Estimated by a model fitted to DFT

A single Ti atom replacing Hf and Lu occupying one Hf site on neighbouring sites in polar orthorhombic HfO2 (space group Pca21) was studied in ML-estimated HSE06, where its Fermi-level-dependent binding energy at the conduction band's bottom equals -0.26 eV.
Within ML-HSE06, a complex of Sn on the Al site and a Zr atom occupying an Al site in wurtzite AlN is found to have a binding energy (positive if they attract) (Sn_Al(+1) + Zr_Al(+1) → Sn_Al–Zr_Al(+2)) of -0.55 eV.
Interstitial C next to interstitial Li in hexagonal La2O3 was studied in ML-estimated HSE06, where its binding energy for C_i(+2) + Li_i(+1) → C_i–Li_i(+3) equals 0.04 eV.
A missing gallium atom paired with an extra, interstitial arsenic atom in cubic GaAs was studied in ML-HSE06, where its binding energy when E_F lies at mid-gap equals 2.43 eV.